Calculated results with some random noise added

| Formula | Space group | Case | Functional | Remark | Result |
|---|---|---|---|---|---|
| ordered crystalline InGaZnO₄ | - | Pt hopping between interstitial positions, q=+2 | approximate r2SCAN | - | migration barrier height along [0 1 0] 2.08 eV |
| zinc-blende GaAs | F-43m | Cu on Ga's site next to Ga on As's site | approximate HSE06 | Cu_Ga–Ga_As can rearrange into a lower defect | complex binding energy (Cu_{Ga}¹⁻ + Ga_{As}¹⁺ -> (Cu_{Ga}-Ga_{As})⁰, isolated defects minus complex) 1.56 eV |
| monoclinic HfO₂ | No. 14 | Sn-Y pair (Sn_{Hf}–Y_{Hf}) | approximate HSE06 | - | complex binding energy (Sn_{Hf}⁰ + Y_{Hf}⁰ -> (Sn_{Hf}-Y_{Hf})⁰, isolated defects minus complex) 0.25 eV |
| 3C-SiC | No. 216 | B-N pair (B_{Si}–N_{C}) | approximate HSE06 | - | complex binding energy (B_{Si}¹⁻ + N_{C}¹⁺ -> (B_{Si}-N_{C})⁰, isolated defects minus complex) 1.18 eV |
| cubic diamond (C) | - | Mg-O pair (Mg_{C}–O_{C}) | approximate HSE06 | - | complex binding energy (Mg_{C}⁰ + O_{C}⁰ -> (Mg_{C}-O_{C})⁰, isolated defects minus complex) 5.8 eV |
| wurtzite ZnO | P63mc | Mg on Zn's site next to Sn on Zn's site | approximate HSE06 | - | complex binding energy (EF at the CBM, isolated defects minus complex) -0.52 eV |
| cubic Sc₂O₃ | - | vacancy-H pair (V_{Sc}–Hᵢ) | approximate HSE06 | the host may rearrange around v_Sc–H_i(+1) | complex binding energy (V_{Sc}⁰ + Hᵢ¹⁺ -> (V_{Sc}-Hᵢ)¹⁺, isolated defects minus complex) 1.09 eV |
| cubic Y2O3 | Ia-3 | Hf on Y's site next to Hf on Y's site | approximate HSE06 | - | ε(1+/0) − Ev 4.57 eV |
| zinc-blende GaP | - | B hopping between interstitial positions, q=+1 | approximate r2SCAN | - | energy barrier for three-dimensional migration 1.06 eV |
| hexagonal BN | - | Si-Si pair (Si_{B}–Si_{B}) | approximate HSE06 | - | complex binding energy (neutral pair from neutral constituents, isolated defects minus complex) 0.92 eV |
| Si3N4 | P63/m | Zr migration by the interstitial mechanism, β-phase, charge +2, unpaired electrons: 2 | approximate r2SCAN | - | migration barrier height along [0 0 1] 1.04 eV |
| tetragonal SrTiO3 | I4/mcm | Mg on Ti's site next to a vacancy of Sr | approximate HSE06 | sensitive to the host's soft mode; the perfect host can distort, which the reference lacks; the host may rearrange around Mg_Ti–v_Sr(0); the host may rearrange around Mg_Ti(0); the host may rearrange around v_Sr(0) | complex binding energy (neutral pair from neutral constituents, isolated defects minus complex) 0.92 eV |
| wurtzite GaN | No. 186 | Ge-Mn pair (Ge_{Ga}–Mn_{Ga}) | approximate HSE06 | - | ε(2+/1+) − Ev 0.23 eV |
| rutile GeO₂ | - | B hopping between interstitial positions, q=+3 | approximate HSE06 | - | migration barrier height along [0 0 1] 0.51 eV |
| zinc-blende InP | - | N-H pair (N_{P}–Hᵢ) | approximate HSE06 | - | complex binding energy (N_{P}⁰ + Hᵢ¹⁺ -> (N_{P}-Hᵢ)¹⁺, isolated defects minus complex) 1.53 eV |
| rutile TiO₂ | - | Pt hopping between interstitial positions, q=+2 | approximate HSE06 | - | migration barrier height along [0 0 1] 0.89 eV |
| diamond-cubic Ge | No. 227 | Al-As pair (Al_{Ge}–As_{Ge}) | approximate HSE06 | - | complex binding energy (neutral pair from neutral constituents, isolated defects minus complex) 1.63 eV |
| sapphire (Al₂O₃) | - | Ga-N pair (Ga_{Al}–N_{O}) | approximate HSE06 | - | Ec − ε(1+/0) 6.72 eV |
| HfZrO4 | Pc | Ga on Hf's site next to Mg on Hf's site, an ordered alloy | approximate HSE06 | some electrons of Ga_Hf–Mg_Hf(-5) may be the host's own; Ga_Hf–Mg_Hf(-5) may not be converged; the host may rearrange around Ga_Hf–Mg_Hf(-5); some electrons of Ga_Hf(-3) may be the host's own; the host may rearrange around Ga_Hf(-3) | complex binding energy (Ga_{Hf}³⁻ + Mg_{Hf}²⁻ -> (Ga_{Hf}-Mg_{Hf})⁵⁻, isolated defects minus complex) -0.78 eV |
| monoclinic ZrO₂ | No. 14 | C-Hf pair (C_{O}–Hf_{Zr}) | approximate HSE06 | the host may rearrange around C_O(+4) | complex binding energy (C_{O}⁴⁺ + Hf_{Zr}⁰ -> (C_{O}-Hf_{Zr})⁴⁺, isolated defects minus complex) -0.14 eV |
| rhombohedral LaAlO₃ | - | Mg-H pair (Mg_{Al}–Hᵢ) | approximate HSE06 | - | complex binding energy (Mg_{Al}⁰ + Hᵢ¹⁺ -> (Mg_{Al}-Hᵢ)¹⁺, isolated defects minus complex) 0.42 eV |
| zinc-blende BAs | - | Ta hopping between interstitial positions, q=0, unpaired electrons: 1 | approximate r2SCAN | - | energy barrier for three-dimensional migration 3.47 eV |
| zinc-blende ZnS | F-43m | Na on Zn's site next to a vacancy of S | approximate HSE06 | - | ε(1+/1−) − Ev 1.52 eV |
| rock-salt MgO | - | F hopping between interstitial positions, q=-1 | approximate HSE06 | - | energy barrier for three-dimensional migration 1.52 eV |
| w-AlN | - | Mg-Sc pair (Mg_{Al}–Sc_{Al}) | approximate HSE06 | - | ε(0/1−) − Ev 0.89 eV |
| zinc-blende GaSb | No. 216 | gallium–antimony divacancy (V_{Ga}–V_{Sb}) | approximate HSE06 | v_Sb can rearrange into a lower defect | complex binding energy (EF at midgap, isolated defects minus complex) 1.92 eV |
| diamond cubic Si | - | N-Sb pair (N_{Si}–Sb_{Si}) | approximate HSE06 | - | complex binding energy (EF at the CBM, isolated defects minus complex) 1.37 eV |
| bixbyite In2O3 | Ia-3 | Mg on In's site next to Zr on In's site | approximate HSE06 | - | ε(1+/0) − Ev 0.51 eV |
| β-Ga₂O₃ | - | Zn-Li pair (Zn_{Ga}–Liᵢ) | approximate HSE06 | - | complex binding energy (Zn_{Ga}¹⁺ + Liᵢ¹⁺ -> (Zn_{Ga}-Liᵢ)²⁺, isolated defects minus complex) -0.15 eV |
| HfSiO4 | I41/amd | N on O's site next to Si on Hf's site | approximate HSE06 | N_O–Si_Hf(+5) may not be converged; N_O–Si_Hf(+4) may not be converged | ε(5+/4+) − Ev 0.91 eV |
| 2H-MoS2 | P63/mmc | P on S's site next to W on Mo's site | approximate HSE06 | - | complex binding energy (P_{S}¹⁻ + W_{Mo}⁰ -> (P_{S}-W_{Mo})¹⁻, isolated defects minus complex) 0.07 eV |
| zinc-blende SiGe | - | B-Ga pair (B_{Ge}–Ga_{Si}), long-range-ordered alloy | approximate HSE06 | - | complex binding energy (EF at midgap, isolated defects minus complex) -0.31 eV |